Task: estimate the ML-r²SCAN result for SrSc2Si3O10 (P2_1/m) (T = 300 K).
Answer: 100 × τ_4ph⁻¹/τ_total⁻¹ for heat-carrying modes 6

Task: estimate the ML-r²SCAN result for Cs6TiBi18Te20O15 (P1) (T = 300 K).
Answer: 100 × τ_4ph⁻¹/τ_total⁻¹ for heat-carrying modes 14

Task: estimate the ML-r2SCAN+U result for La2MnCO6 (P2_1/c) (T = 300 K).
Answer: 100 × τ_4ph⁻¹/τ_total⁻¹ for heat-carrying modes 8

Task: estimate the ML-r²SCAN result for Ca2OsO4 (Pbam) (T = 300 K).
Answer: 100 × τ_4ph⁻¹/τ_total⁻¹ for heat-carrying modes 5.1

Q: What does ML-r2SCAN+rVV10 give for Zn6TeSeS4 (Cc) (T = 300 K)?
A: The 100 × τ_4ph⁻¹/τ_total⁻¹ for heat-carrying modes is 13.

Task: estimate the ML-r2SCAN+rVV10 result for GaSbS4 (P2/m) (T = 300 K).
Answer: 100 × τ_4ph⁻¹/τ_total⁻¹ for heat-carrying modes 5.5

Q: What does ML-r²SCAN give for Sc2O2S (P-3m1) (T = 300 K)?
A: The 100 × τ_4ph⁻¹/τ_total⁻¹ for heat-carrying modes is 4.7.

Q: What does ML-r2SCAN+U give for Cr2MnPdO6 (Amm2) (T = 300 K)?
A: The 100 × τ_4ph⁻¹/τ_total⁻¹ for heat-carrying modes is 2.7.

Q: What does ML-r2SCAN+U give for VZnGa4SbMoO12 (C2) (T = 300 K)?
A: The 100 × τ_4ph⁻¹/τ_total⁻¹ for heat-carrying modes is 7.

Q: What does ML-r²SCAN give for Mg2Zn4CuTe4AuSe4 (I-42m) (T = 300 K)?
A: The 100 × τ_4ph⁻¹/τ_total⁻¹ for heat-carrying modes is 25.

Task: estimate the ML-r²SCAN result for Sr3Sn2ZrN6 (C2/m) (T = 300 K).
Answer: 100 × τ_4ph⁻¹/τ_total⁻¹ for heat-carrying modes 9

Q: What does ML-r²SCAN give for Ba3Zn6As4N2 (P3m1) (at 300 K)?
A: The 100 × τ_4ph⁻¹/τ_total⁻¹ for heat-carrying modes is 9.

Task: estimate the ML-r2SCAN+rVV10 result for InS (P63/mmc) (at 300 K).
Answer: 100 × τ_4ph⁻¹/τ_total⁻¹ for heat-carrying modes 15

Q: What does ML-r2SCAN+U give for NiFe3O6 (P2_1) (T = 300 K)?
A: The 100 × τ_4ph⁻¹/τ_total⁻¹ for heat-carrying modes is 3.4.

Q: What does ML-r²SCAN give for FrEu3F10 (Fm-3m) (T = 300 K)?
A: The 100 × τ_4ph⁻¹/τ_total⁻¹ for heat-carrying modes is 10.

Task: estimate the ML-r2SCAN+U result for MnFeIn2O6 (R3m) (at 300 K).
Answer: 100 × τ_4ph⁻¹/τ_total⁻¹ for heat-carrying modes 6